Neural-network predictions for possibly hypothetical materials

Within ML-r2SCAN+rVV10, As$_{3}$LiMg$_{5}$Se (space group Ibca) is found to have a bulk modulus of 48.7 GPa. AsBGaP (space group P1) was studied in ML-DFT (r2SCAN), where its bulk modulus equals 111 GPa. Within ML-DFT (r2SCAN), Ba2Sr(O2)3 (space group I-4) is found to have a heat of formation of -1.98 eV/atom. the In$_{0.125}$Al$_{0.875}$As$_{0.0625}$Sb$_{0.9375}$/In$_{0.125}$Al$_{0.6875}$Ga$_{0.1875}$Sb heterojunction on a (001) InAs substrate was studied in ML-HSE06 with spin–orbit coupling (remark: this method failed a lab check), where its conduction-band offset (In$_{0.125}$Al$_{0.6875}$Ga$_{0.1875}$Sb minus In$_{0.125}$Al$_{0.875}$As$_{0.0625}$Sb$_{0.9375}$) equals 0.00 eV. Within ML-DFT (r2SCAN), amorphous Si55Al36Y9 oxide (remark: a learned potential made the glass) is found to have a predicted electronic gap counting tail states of 4.62 eV. Within ML-r2SCAN+rVV10 with HSE06 band edges, C2/m Nb2Se(001) on P-6m2 InSe(0001) (remark: this method failed a lab check) is found to have an electron barrier height of -0.29 eV. CuYZn$_{3}$ (space group I4mm) was studied in ML-DFT (r2SCAN), where its heat of formation equals -0.28 eV/atom. Cu5Rh4Pt (space group P4/mmm) was studied in ML-DFT (r2SCAN), where its rigidity modulus equals 72 GPa. Within ML-DFT (r2SCAN), the Cu host with Be solute at T = 500 K is found to have a Gibbs energy of GB segregation of -0.41 eV. Be$_{3}$Cu$_{2}$O$_{4}$ (space group P$\bar{4}$2m) was studied in ML-DFT (r2SCAN), where its predicted band gap E$_{g}$ equals 0.94 eV. amorphous Si0.56Al0.4Ta0.04O1.027N0.529 was studied in ML-DFT (r2SCAN) (remark: a learned potential made the glass), where its energy of formation equals -2.27 eV/atom. amorphous In39Sb8Se53 was studied in ML-r2SCAN with HSE06's shift (remark: a learned potential made the glass; this method failed a lab check), where its predicted optical band gap (Tauc) equals 0.93 eV. Within ML-r2SCAN+rVV10 with HSE06 band edges, Cu$_{3}$Au (111) in contact with MgF$_{2}$ (101) is found to have an electron barrier height of 3.47 eV. Within ML-DFT (r2SCAN), Au in Cu at 550 K is found to have a Gibbs energy of GB segregation of -0.33 eV. Within ML-r2SCAN+rVV10, AgCo$_{3}$FeSc$_{12}$Te$_{4}$ (space group Pmmm) is found to have an ω$_{p}$ of 1.72 eV. Within ML-DFT (r2SCAN), CrO$_{9}$Te$_{3}$ (space group P4mm) is found to have a heat of formation of -1.21 eV/atom.